1. a-Al-Y-O (cation ratio Al:Y = 86:14): ML-r²SCAN (remark: a learned potential made the glass) estimated bandgap with tail states 4.19 eV
2. amorphous silicon aluminum oxide (Si0.8Al0.2O1.9): ML-HSE (remark: a learned potential made the glass) estimated bandgap with tail states 6.10 eV
3. a-Te-As-Ge-Sb-Se (25 at.% As, 14 at.% Ge, 14 at.% Sb and 9 at.% Se, balance Te): ML-HSE (remark: a learned potential made the glass) estimated Eg (without band tails) 1.42 eV
4. amorphous Si57Mg36Ti7 oxynitride with 19% N: ML-r²SCAN (remark: a learned potential made the glass) estimated bandgap with tail states 2.57 eV